Values estimated by a neural network for real and hypothetical materials:

We ran ML-r2SCAN+rVV10 on glassy Hf0.34Sc0.24Al0.22Si0.2O1.77 (remark: a learned potential made the glass) and found that its ΔEf is -3.48 eV/atom. When amorphous Sn67Ga17In16 oxide is calculated with ML-r2SCAN+rVV10 (remark: a learned potential made the glass), the ΔEf is -1.79 eV/atom.